Properties predicted by machine learning:

| Compound | Theory | Remark | Work of interfacial separation [J m⁻²] |
|---|---|---|---|
| F-43m InP(110) on Fm-3m Cs2SnCl6(111) | ML-r2SCAN+rVV10 | this method failed a lab check | 0.2 |